Ge1 Po1 (P4/mbm) | ML-r2SCAN, quasi-harmonic to first order | r²SCAN orientation-averaged coefficient of linear thermal expansion at 300 K 20.4 ppm/°C
Li4 Si2 Zn1 (R3m) | ML-r2SCAN, quasi-harmonic to first order | r²SCAN orientation-averaged coefficient of linear thermal expansion at 300 K 26.8 ppm/°C
N4 Nd18 O21 (R32) | ML-r2SCAN, quasi-harmonic to first order | r²SCAN orientation-averaged coefficient of linear thermal expansion at 300 K 7.7 ppm/°C
Li1 O2 Y1 (P63/mmc) | ML-DFT (r2SCAN) | mean linear CTE at 300 K 12.1 ppm/°C
KAgInF6 (C2) | ML-r2SCAN, quasi-harmonic to first order | r²SCAN orientation-averaged coefficient of linear thermal expansion at 300 K 21.1 ppm/°C
ordered Ba3Al0.5In0.5Sb1.5P1.5 (I-42d) | ML-r2SCAN+rVV10 | mean linear CTE at 300 K 13.2 ppm/°C
Ge2 O6 Si1 (C2) | ML-r2SCAN, quasi-harmonic to first order | r²SCAN orientation-averaged coefficient of linear thermal expansion at 300 K 7.5 ppm/°C
Hf1 Si1 (Pnma) | ML-DFT (r2SCAN) | mean linear CTE at 300 K 7.3 ppm/°C
Mg14 Mn7 Ni6 (P1) | ML-r2SCAN, quasi-harmonic to first order | r²SCAN orientation-averaged coefficient of linear thermal expansion at 300 K 16.4 ppm/°C
N4 Y1 Zr4 (I4/m) | ML-r2SCAN, quasi-harmonic to first order | r²SCAN orientation-averaged coefficient of linear thermal expansion at 300 K 6.5 ppm/°C
MgIrO3 (C2/m) | ML-r2SCAN, quasi-harmonic to first order | r²SCAN orientation-averaged coefficient of linear thermal expansion at 300 K 6.1 ppm/°C
Eu2 O4 Ra1 (Fd-3m) | ML-r2SCAN, quasi-harmonic to first order | r²SCAN orientation-averaged coefficient of linear thermal expansion at 300 K 7.1 ppm/°C
Sr(N3)F (P21/m) | ML-DFT (r2SCAN) | mean linear CTE at 300 K 23.8 ppm/°C
GeMoPbSeO8 (I41/a) | ML-DFT (r2SCAN) | mean linear CTE at 300 K 12.0 ppm/°C
BaH11C17N5O (Imma) | ML-DFT (r2SCAN) | mean linear CTE at 300 K 17.4 ppm/°C
Mo1 O3 (Pnma) | ML-r2SCAN+rVV10 | mean linear CTE at 300 K 15.8 ppm/°C